Machine-learning estimates, not calculations

crystal  system  theory  pair binding energy (energy cost of separating the pair) for (Lu_Al–P_Al)[6-] formed from Lu_Al[0] + P_Al[4-] + 2 e⁻ [eV]
sapphire (Al2O3)  lutetium on the aluminum site complexed with phosphorus on the aluminum site  ML-HSE06  1.12